crystal	space group	case	functional	remark	result
Fm-3m Cu(111) on I-42d CuBSe2(110)	-	-	ML-r2SCAN+rVV10	this method failed a lab check	ideal work of separation (W_sep) 1.28 J/m2
KNbO3/LaAl0.5Sc0.5O3 heterojunction, (001) orientation, at the in-plane lattice constant of NaTaO3	-	-	an ML model of a dielectric-dependent hybrid+SOC	this method failed a lab check	band offset VBM(KNbO3) − VBM(LaAl0.5Sc0.5O3) -0.01 eV
Sb2Hf2O7	P2_12_12_1	-	ML-r²SCAN	-	ion-clamped dielectric constant (r²SCAN) 4.94
CaHf(ScO3)2	R-3	(10-17) surface	ML-r²SCAN	-	surface energy per unit area 1.16 J/m2
Mn4NaSb12	Im-3	-	ML-r²SCAN	-	estimated Eg 0.00 eV
La6Pa2TaNa3O18	P-1	-	ML-r²SCAN	-	ion-clamped dielectric constant (r²SCAN) 4.01
ulexite (NaCaB5O6(OH)6·5H2O)	-	-	ML-r²SCAN	-	ΔHf -1.73 eV atom⁻¹
Fe2Sm2O	P4/mmm	-	ML-r2SCAN+rVV10	-	shear modulus 50 GPa
amorphous P9Ge3Te62S26	-	-	ML-r2SCAN+rVV10	a learned potential made the glass	energy of formation from the elements 0.06 eV atom⁻¹
BL TaSe2Br2	-	-	ML-r2SCAN+rVV10	this method failed a lab check	work of adhesion (Wad) 0.231 J/m2
a-La-B-Hf-O (cation ratio La:B:Hf = 51:36:13)	-	-	ML-r2SCAN with HSE06's shift	a learned potential made the glass; this method failed a lab check	estimated Tauc optical gap 5.80 eV
YBSe3	P-1	-	ML-r²SCAN	without LO-TO splitting	highest-frequency Γ mode without LO–TO splitting 793 cm^-1
Al2O3/Ta3Hf interface, with 4.5 O/nm² at the interface	-	-	ML-r²SCAN	a learned potential made the glass	unrelaxed interfacial separation energy per unit area 2.63 J/m2
tetragonal GeO2 (100) with a tetragonal TaP (001) overlayer, coincidence cell 3	-	-	ML-r2SCAN+rVV10 with HSE06 band edges	this method failed a lab check	electron injection barrier 0.01 eV
In2Sr3O6(0 0 1)	I4/mmm	-	an ML model of the study of adsorption in HSE06 (starting from r2SCAN's structures)	-	adsorption energy E_ads of COOH calculated with the HSE06 hybrid functional 0.02 eV
BL PdO2	-	-	ML-r2SCAN+rVV10	this method failed a lab check	work of adhesion (Wad) 0.384 J/m2
Li10Mg4O9	P42/nmc	-	ML-r²SCAN	-	ΔHf -2.28 eV atom⁻¹
Al2Sn2S5	Pna21	(120) surface	ML-r2SCAN+rVV10	-	surface energy per unit area 0.43 J/m2
Pb2TiO4	P42/mbc	at 300 K	ML-r2SCAN+U	-	monoisotopic lattice thermal conductivity 2.22 W/m-K
RhCuLu2(1 1 0)	P4/mmm	-	ML-r²SCAN	-	workfunction 3.53 eV
FeMn2V3C	Fd-3m	-	ML-r²SCAN	-	B0 155 GPa
ZrO2/BaCr interface	-	-	ML-r²SCAN	a learned potential made the glass; this method failed a lab check	effective work function 3.57 eV
Nb3Pt on AlGaN2(000-1)	-	-	ML-r²SCAN	-	specific interface energy γi 0.77 J/m2
Sr6TaIn5Ge2Pt12	P-4m2	-	ML-r²SCAN	-	estimated Eg 0.00 eV